ML estimates.

Within an ML model of the study of adsorption in HSE06 (starting from r2SCAN's structures), the Ti5As4(321) surface in Fm-3 is found to have a HSE06 adsorption energy of H of -1.04 eV.

Within an ML model of the study of adsorption in HSE06+D4 (starting from r2SCAN's structures), the gold(III) phosphate(10-1) surface in C2/c is found to have a S adsorption energy (HSE06+D4) of 0.52 eV.

the Cu2ZrO4(112) surface in I41/amd was studied in ML-r²SCAN, where its energy of hydrogen adsorption with the regularized-restored SCAN (r²SCAN) functional equals -1.60 eV.

Within ML-r²SCAN, the Ti3Pd9Pt(110) surface in Fm-3m is found to have an energy of fluorine adsorption with the regularized-restored SCAN (r²SCAN) functional of -1.86 eV.

Within an ML model of the study of adsorption in HSE06 (starting from r2SCAN's structures), the YTaC2(10-14) surface in R-3m is found to have an adsorption energy E_ads of OH calculated with the HSE06 hybrid functional of -0.47 eV.

the zirconium diboride(10-11) surface in P6/mmm was studied in ML-RPBE, where its RPBE E_ad(OH) equals -1.48 eV.

Within ML-RPBE, the (100) surface of PbSe in Fm-3m is found to have a RPBE E_ad(CH3) of 1.91 eV.

the Sn2Ni3Fe(10-12) surface in P63/mmc was studied in ML-RPBE, where its energy of carbon adsorption with the revised Perdew–Burke–Ernzerhof (RPBE) functional equals 2.36 eV.

Within an ML model of the study of adsorption in HSE06 (starting from r2SCAN's structures), the LiSr2AlGe2(010) surface in Ibam is found to have a HSE06 adsorption energy of S of -1.58 eV.

the Gd2Co7Sn2Rh2(110) surface in P213 was studied in ML-RPBE, where its energy of nitrogen adsorption with the revised Perdew–Burke–Ernzerhof (RPBE) functional equals -0.83 eV.

Within an ML model of the study of adsorption in HSE06 (starting from r2SCAN's structures), the Mo4SiTe8(110) surface in F-43m is found to have a HSE06 adsorption energy of C of 3.35 eV.

the HfV2N3(103) surface in Immm was studied in ML-BEEF-vdW, on RPBE's structures, where its H adsorption energy (BEEF-vdW) equals -0.18 eV.

The (10-11) surface of HfPdGa in R3 was studied in ML-RPBE, where its energy of sulfur adsorption with the revised Perdew–Burke–Ernzerhof (RPBE) functional equals -2.34 eV.

Within ML-r²SCAN, the Pr2Ni15(10-17) surface in R-3m is found to have an energy of hydrogen adsorption with the regularized-restored SCAN (r²SCAN) functional of -0.86 eV.

the SmZrTi4Zn5(11-23) surface in R32 was studied in an ML model of the study of adsorption in HSE06 (starting from r2SCAN's structures), where its adsorption energy E_ads of CO calculated with the HSE06 hybrid functional equals -2.97 eV.

Within an ML model of the study of adsorption in HSE06+D4 (starting from r2SCAN's structures), the Sr4Mg9Ga3Ru8(10-1) surface in C2/m is found to have a H adsorption energy (HSE06+D4) of -0.94 eV.

the Ca2Zn2Sn(110) surface in Cmmm was studied in ML-RPBE, where its RPBE E_ad(OH) equals -1.54 eV.

the LiEuAs(001) surface in Pnma was studied in an ML model of the study of adsorption in HSE06+D4 (starting from r2SCAN+rVV10's structures), where its ΔE_ads(CO) at the HSE06-D4 level equals -0.98 eV.

the Hf3SiN2(10-10) surface in P63/mmc was studied in ML-RPBE, where its energy of hydrogen adsorption with the revised Perdew–Burke–Ernzerhof (RPBE) functional equals -0.31 eV.

the Li2PtAl2(213) surface in I4/mmm was studied in an ML model of the study of adsorption in HSE06 (starting from r2SCAN+rVV10's structures), where its adsorption energy E_ads of CO calculated with the HSE06 hybrid functional equals -0.87 eV.

Within ML-RPBE, the LaRhGe3(130) surface in Immm is found to have an energy of hydrogen adsorption with the revised Perdew–Burke–Ernzerhof (RPBE) functional of -0.08 eV.

The (100) surface of SrTiGe2O7 in C2 was studied in an ML model of the study of adsorption in HSE06+D4 (starting from r2SCAN's structures), where its O adsorption energy (HSE06+D4) equals 3.16 eV.

The (111) surface of LaNi7Pt56 in Fm-3m was studied in ML-RPBE, where its RPBE E_ad(OH) equals 0.11 eV.

Within an ML model of the study of adsorption in HSE06+D4 (starting from r2SCAN's structures), the TaNbN(100) surface in P4/nmm is found to have a S adsorption energy (HSE06+D4) of -3.50 eV.

the K2La2Zr2Al2Ag(11-21) surface in P-62m was studied in ML-r²SCAN, where its energy of fluorine adsorption with the regularized-restored SCAN (r²SCAN) functional equals -2.95 eV.

the Al5P3Te3(11-20) surface in P63 was studied in ML-RPBE, where its energy of nitrogen adsorption with the revised Perdew–Burke–Ernzerhof (RPBE) functional equals 0.48 eV.

The (104) surface of HfNbFe4Sn2 in P4/mmm was studied in ML-r²SCAN, where its energy of fluorine adsorption with the regularized-restored SCAN (r²SCAN) functional equals -2.01 eV.

Within ML-RPBE, the LiRhZnAs(210) surface in F-43m is found to have an energy of hydrogen adsorption with the revised Perdew–Burke–Ernzerhof (RPBE) functional of -0.18 eV.

Within an ML model of the study of adsorption in HSE06 (starting from r2SCAN's structures), the MgVNi6(001) surface in P4/mmm is found to have a HSE06 adsorption energy of H of -0.85 eV.

Within ML-BEEF-vdW, on RPBE's structures, the Co2CuGa(110) surface in Fm-3m is found to have a H adsorption energy (BEEF-vdW) of -0.54 eV.

Within an ML model of the study of adsorption in HSE06+D4 (starting from r2SCAN's structures), the Ta2CuGe2(20-1) surface in C2/m is found to have a H adsorption energy (HSE06+D4) of -0.62 eV.

Within ML-RPBE, the (001) surface of Rh4AuZnGa2 in P4/mmm is found to have a RPBE E_ad(CO) of -1.58 eV.